# Surrogate-model predictions for known or invented materials (not calculations)

Mg3GeO5 [Cmcm] was studied in ML-r2SCAN, where its r2SCAN-calculated ε_inf equals 3.2.

Zr2HfO3 [P-62m] was studied in ML-r²SCAN+U, where its shear elastic modulus equals 132 GPa.

La-Te-O glass (cation ratio La:Te = 51:49) was studied in ML-r2SCAN (remark: a learned potential made the glass), where its total dielectric constant (electronic + ionic) equals 18.

Within ML-r²SCAN+rVV10, cubic calcium oxide (100) on cubic germanium(100) (remark: this method failed a lab check) is found to have a work of separation of 0.7 J/m^2.

Within ML-r²SCAN+rVV10, amorphous Sn60Ga34Al6 oxide (remark: a learned potential made the glass) is found to have an energy of formation ΔEf of -1.9 eV/atom.

As on Se's site in Rb3GeMnSe7 [P-1] was studied in ML-r²SCAN+rVV10 with HSE06 band edges (remark: further charges may be stable), where its (0/1−) defect level above the top of the valence band equals 1.0 eV.

Within ML-r²SCAN+rVV10, amorphous Zn87Pt13 oxide (remark: a learned potential made the glass) is found to have an elastic modulus (E) of 87 GPa.

Within ML-HSE06, the (110) surface of MgSc2O4 [P4122] (from the bulk band edges) is found to have an ionization energy of 6.8 eV.

Within ML-r²SCAN+rVV10 with HSE06 band edges, a tetragonal Ti5Se4(100)/silicon carbide (110) (F-43m) Schottky contact (remark: this method failed a lab check) is found to have a Schottky barrier Φn of 0.6 eV.

A neutral Cr vacancy in ZnCrO3 [Pnma] (Cr-rich) was studied in ML-r²SCAN+U, where its formation enthalpy equals 7.9 eV.

Within ML-r²SCAN+rVV10, Sn25.1Al13.5O43.6N17.8 glass (remark: a learned potential made the glass) is found to have an energy of formation ΔEf of -1.7 eV/atom.

Within ML-HSE06, the lead bismuth telluride Pb2BiTe4 [R-3m] is found to have a predicted band-gap energy of 0.0 eV.

Within ML-PBEsol, the (010) surface of HfBe2AlCo2 intermetallic [Pmmm] is found to have a work function Φ of 4.2 eV.

Within ML-r²SCAN with hybrid band edges, a-Y0.9La0.1O1.5/germanium (remark: a learned potential made the glass; this method failed a lab check) is found to have a CBO (Y0.9La0.1O1.5 relative to Ge) of 2.5 eV.

Within ML-r2SCAN, the (11-20) surface of GeSe [R3m] is found to have a surface energy σ of 0.3 J/m^2.

Within ML-r2SCAN, the (10-10) surface of vanadium palladium sulfide V3Pd7S4 [P6_3/mmc] is found to have a work function Φ of 4.8 eV.

Within ML-r²SCAN with HSE06 band edges, a strontium-on-cobalt antisite defect in strontium cobalt tantalum oxide Sr2CoTaO6 [C2/m] (remark: further charges may be stable) is found to have a (0/1−) defect level above the top of the valence band of 1.1 eV.

Within ML-r2SCAN, the rhodium platinum sulfide RhPt2S4 [P2_1/m] is found to have a shear elastic modulus of 46 GPa.

The (100) surface of ordered Ta0.5Nb0.5O2 [C2/m] was studied in ML-r2SCAN, where its ionization energy equals 4.3 eV.

Within ML-r²SCAN+rVV10 with HSE06 band edges, the tin(101)/1L MoSi2N4 contact (remark: this method failed a lab check) is found to have a Schottky barrier Φn of 0.4 eV.

Im-3m Nb(110) on I4/mmm BaO2(110), fit 2 was studied in ML-r²SCAN+rVV10 (remark: this method failed a lab check), where its work of separation equals 4.8 J/m^2.

Within ML-r²SCAN+rVV10, orthorhombic Pd3Te2(110) on tetragonal strontium peroxide (001) (remark: this method failed a lab check) is found to have a work of separation of 0.5 J/m^2.

A neutral missing magnesium atom in Mg3Rb4Cs2GeAs7 [C2/m] (at the Mg-rich extreme) was studied in ML-r²SCAN+rVV10, where its formation enthalpy equals 2.7 eV.

Si-Al-Ta-O glass (cation ratio Si:Al:Ta = 59:23:18) was studied in ML-HSE06 (remark: a learned potential made the glass), where its predicted gap with tail states equals 5.0 eV.

Within ML-r²SCAN+rVV10, the (010) surface of Ag3SbTe2S2 [Pmn2_1] is found to have a surface energy σ of 0.3 J/m^2.

Within ML-r²SCAN+rVV10 with HSE06 band edges, a fcc copper(100)/monoclinic lead sesquioxide (100) Schottky contact (remark: this method failed a lab check) is found to have a Schottky barrier Φn of 0.5 eV.

Ca-Ba-Zr-O glass (cation ratio Ca:Ba:Zr = 66:22:12) was studied in ML-r²SCAN+rVV10 (remark: a learned potential made the glass), where its elastic modulus (E) equals 61 GPa.

Ti3NbZn12 [P4/mmm] was studied in ML-r2SCAN, where its formation energy equals -0.2 eV/atom.

GaAl3N4 [I-42m] was studied in ML-r²SCAN+rVV10, where its bulk elastic modulus equals 210 GPa.

a VIr3/AlGaSb2(001) Schottky contact was studied in ML-r²SCAN with HSE06 band edges (remark: this method failed a lab check), where its Schottky barrier Φn equals 0.6 eV.

Within ML-r²SCAN, quasi-harmonic to first order, the potassium indium selenide KInSe2 [R-3m] is found to have a r²SCAN orientation-averaged coefficient of linear thermal expansion at 300 K of 20 ppm/K.

Within ML-r²SCAN with HSE06's shift, sodium-antimony-tellurium glass (18 at.% Na, 33 at.% Sb and 49 at.% Te) (remark: a learned potential made the glass; this method failed a lab check) is found to have a predicted Tauc-plot optical bandgap of 0.9 eV.